Output of a DFT surrogate for possibly hypothetical materials (not simulated directly)

| compound | functional | remark | electron barrier from the first layer into the second [eV] |
|---|---|---|---|
| In₀.₁₂₅Ga₀.₈₇₅As₀.₆₈₇₅P₀.₃₁₂₅/AlGaAs (Al fraction 0.5) heterostructure on GaAs(001) | ML-HSE06+SOC | this method failed a lab check | 0.34 |
| In₀.₅Al₀.₂₅Ga₀.₂₅As/AlPSb (Sb fraction 0.75) heterostructure on InP(110) | ML-HSE06+SOC | this method failed a lab check | 0.48 |
| In₀.₁₈₇₅Al₀.₆₈₇₅Ga₀.₁₂₅N/In₀.₁₂₅Al₀.₁₂₅Ga₀.₇₅N heterostructure on GaN(0001) | ML-HSE06+SOC | this method failed a lab check | -0.45 |
| InAs/AlAs0.0625Sb0.9375 on InP(001) | ML-HSE06+SOC | this method failed a lab check | 1.06 |
| GaAsP (P fraction 0.0625)/AlAsSb (Sb fraction 0.5) heterostructure on GaAs(001) | ML-HSE06+SOC | this method failed a lab check | 0.00 |
| AlGaAs (Al fraction 0.75)/In₀.₂₅Al₀.₁₂₅Ga₀.₆₂₅As heterostructure on GaAs₀.₃₁₂₅P₀.₆₈₇₅(001) | ML-HSE06+SOC | this method failed a lab check | -0.02 |
| In₀.₆₈₇₅Al₀.₃₁₂₅As₀.₆₂₅P₀.₃₇₅/HgZnSe (Hg fraction 0.5) heterostructure on InP(001) | ML-HSE06+SOC | this method failed a lab check | -0.73 |
| SiGe (Ge fraction 0.09375)/SiGe (Ge fraction 0.84375) heterostructure on Si(001) | ML-HSE06+SOC | this method failed a lab check | 0.29 |
| InAlAs (In fraction 0.5)/GaAsSb (Sb fraction 0.5) heterostructure on InP(001) | ML-HSE06+SOC | this method failed a lab check | -0.02 |
| AlP/In₀.₂₅Al₀.₇₅As₀.₃₇₅P₀.₆₂₅ heterostructure on Ge(110) | ML-HSE06+SOC | this method failed a lab check | 0.25 |
| Hg₀.₀₆₂₅Cd₀.₉₃₇₅S₀.₂₅Se₀.₇₅/Al₀.₈₇₅Ga₀.₁₂₅As₀.₉₃₇₅Sb₀.₀₆₂₅ heterostructure on InP(110) | ML-HSE06+SOC | this method failed a lab check | 0.99 |
| InGaAs (In fraction 0.125)/GaAsSb (Sb fraction 0.25) heterostructure on InP(001) | ML-HSE06+SOC | this method failed a lab check | 0.15 |
| InAlAs (In fraction 0.875)/InGaAs (In fraction 0.75) heterostructure on InP(001) | ML-HSE06+SOC | this method failed a lab check | -0.13 |
| AlPSb (Sb fraction 0.3125)/ZnSeTe (Te fraction 0.125) heterostructure on Cd₀.₆₂₅Mg₀.₃₇₅S(110) | ML-HSE06+SOC | this method failed a lab check | -0.13 |
| GaAsP (P fraction 0.75)/AlAsP (P fraction 0.6875) heterostructure on Al₀.₆₂₅Ga₀.₃₇₅As(001) | ML-HSE06+SOC | this method failed a lab check | -0.33 |
| InAs/In0.4375Ga0.5625As0.5625P0.4375 on CdS0.125Se0.875(001) | ML-HSE06+SOC | this method failed a lab check | 0.33 |
| ZnCdS (Zn fraction 0.0625)/InAs heterostructure on Al₀.₇₅Ga₀.₂₅Sb(001) | ML-HSE06+SOC | this method failed a lab check | -0.43 |
| InGaAs (In fraction 0.4375)/GaAsP (P fraction 0.875) heterostructure on InP(001) | ML-HSE06+SOC | this method failed a lab check | 0.35 |
| GaP/Al0.5Ga0.5As0.25P0.75 on Ge(110) | ML-HSE06+SOC | this method failed a lab check | 0.02 |
| CdMgSe (Cd fraction 0.75)/In₀.₈₁₂₅Ga₀.₁₈₇₅P₀.₇₅Sb₀.₂₅ heterostructure on GaSb(110) | ML-HSE06+SOC | this method failed a lab check | -0.24 |
| GaAs0.25Sb0.75/In0.875Al0.125As on InP(110) | ML-HSE06+SOC | this method failed a lab check | -0.58 |
| AlGaAs (Al fraction 0.0625)/InAs heterostructure on GaAs(001) | ML-HSE06+SOC | this method failed a lab check | -0.62 |
| InGaAs (In fraction 0.5625)/In₀.₈₁₂₅Ga₀.₁₈₇₅As₀.₂₅P₀.₇₅ heterostructure on InP(001) | ML-HSE06+SOC | this method failed a lab check | 0.25 |
| GaAs0.125Sb0.875/In0.75Al0.25As0.25P0.75 on InP(001) | ML-HSE06+SOC | this method failed a lab check | -0.25 |
| InAsP (P fraction 0.8125)/In₀.₁₂₅Al₀.₆₂₅Ga₀.₂₅Sb heterostructure on InAs(110) | ML-HSE06+SOC | this method failed a lab check | 1.06 |
| SiGe (Ge fraction 0.96875)/SiGe (Ge fraction 0.4375) heterostructure on Ge(110) | ML-HSE06+SOC | this method failed a lab check | -0.17 |
| In₀.₅Al₀.₀₆₂₅Ga₀.₄₃₇₅As/InAsSb (Sb fraction 0.25) heterostructure on InP(001) | ML-HSE06+SOC | this method failed a lab check | -0.17 |
| ZnCdSe (Zn fraction 0.3125)/AlGaSb (Al fraction 0.25) heterostructure on InP(001) | ML-HSE06+SOC | this method failed a lab check | 0.86 |
| InAlAs (In fraction 0.375)/InAsP (P fraction 0.5625) heterostructure on GaP₀.₃₁₂₅Sb₀.₆₈₇₅(001) | ML-HSE06+SOC | this method failed a lab check | -0.60 |
| AlGaP (Al fraction 0.8125)/AlAsP (P fraction 0.1875) heterostructure on InP(001) | ML-HSE06+SOC | this method failed a lab check | 0.22 |
| In₀.₁₈₇₅Ga₀.₈₁₂₅As₀.₀₆₂₅Sb₀.₉₃₇₅/In₀.₀₆₂₅Al₀.₉₃₇₅As₀.₅Sb₀.₅ heterostructure on InAs(001) | ML-HSE06+SOC | this method failed a lab check | 0.31 |
| AlSb/InP heterostructure on AlSb(110) | ML-HSE06+SOC | this method failed a lab check | -1.26 |